Surrogate-model predictions

compound; theory; remark; work of separation (WoS) [J m-2]
film of LaPt2(111) on Ca4Bi2O(001); surrogate r2SCAN+rVV10; this method failed a lab check: work of separation; 1.42